Estimates from a network trained on simulations for possibly hypothetical materials (not first-principles results).

ML-r2SCAN with HSE06 band edges run on RuB2/4H-SiC (000-1) stack (remark: this method failed a lab check) finished: φBn = 1.19 eV
ML-r2SCAN with HSE06 band edges run on HfSi2/O-terminated diamond (111) stack (remark: this method failed a lab check) finished: φBn = 3.14 eV